Estimates, from a fitted model

For each compound: ML-estimated E_g [eV]; ML-estimated atomic volume [Å³]
Ba2As1.6Sb0.4S5: 2.02 27
Pb0.3Ag0.7Se: 0.48 25
PrBO3: 5.76 12.1
AgSb0.9Tl0.1Se2: 0.76 25
RbEr1.4Ho0.6Ag3Te5: 1.18 30
Sm2SiNiS6: 1.42 19.8
CaMg2P2H8O12: 7.33 9.1
Mg0.95Ge0.05O: 7.00 9.4